Machine-learning estimates, not calculations

Formula	Space group	Case	Theory	Remark	Result
monoclinic HfO2	P21/c	interstitial Hf next to interstitial Li	estimated hybrid DFT (HSE06)	shallow levels aren't counted	ε(+4/+3) − E_v 3.49 eV
B3 AlAs	-	vacancy on the arsenic sublattice complexed with a sodium interstitial defect (V_As–Naᵢ)	estimated hybrid DFT (HSE06)	shallow levels aren't counted	ε(0/−1) − E_v 1.94 eV
wurtzite GaN	-	iodine on the nitrogen site complexed with a manganese interstitial defect (I_N–Mnᵢ)	ML-hybrid DFT (HSE06)	-	E_b (> 0 is attractive) for (I_N-Mnᵢ)•• from I_N•• + Mnᵢ× 0.04 eV
cubic GaP	-	sulfur on the phosphorus site complexed with a cobalt interstitial defect (S_P–Coᵢ)	ML-hybrid DFT (HSE06)	shallow levels aren't counted	ε(+1/0) − E_v 1.65 eV
rhombohedral LaAlO₃	-	silicon on the oxygen site complexed with a copper interstitial defect (Si_O–Cuᵢ)	ML-predicted hybrid DFT (HSE06)	shallow levels aren't counted	ε(+1/0) − E_v 3.05 eV
monoclinic Ga₂O₃	-	iron interstitial defect complexed with a nitrogen interstitial defect (Feᵢ–Nᵢ)	ML-estimated hybrid DFT (HSE06)	-	E_b (> 0 is attractive) for (Feᵢ-Nᵢ)× from Feᵢ• + Nᵢ′ 1.03 eV
diamond-cubic Ge	-	indium substitutional complexed with a zinc substitutional (InGe–ZnGe)	ML-hybrid DFT (HSE06)	-	E_b (> 0 is attractive) for Fermi level at the conduction band minimum -0.88 eV
cobalt silicide (CoSi₂)	#225	V_Co-mediated Cd_Co diffusion, fluorite-type	surrogate DFT (r2SCAN)	-	migration barrier 2.7 eV
HfSiO4	I41/amd	Fe on Si's site next to In on Si's site	ML-estimated hybrid DFT (HSE06)	-	E_b (> 0 is attractive) for (Fe_Si-In_Si)′ from Fe_Si× + In_Si′ 0.21 eV
low quartz (SiO₂)	-	gallium on the oxygen site complexed with gallium on the oxygen site (GaO–GaO)	ML-predicted hybrid DFT (HSE06)	shallow levels aren't counted	ε(+3/+2) − E_v 0.81 eV
indium gallium zinc oxide (InGaZnO₄)	#10	antimony on the indium site complexed with tungsten on the zinc site (SbIn–WZn), ordered alloy	ML-hybrid DFT (HSE06)	shallow levels aren't counted	ε(+4/+3) − E_v 2.22 eV
magnesium oxide (MgO)	#225	platinum interstitial migration, rock-salt, neutral charge state	ML-estimated DFT (r2SCAN)	-	migration barrier 0.87 eV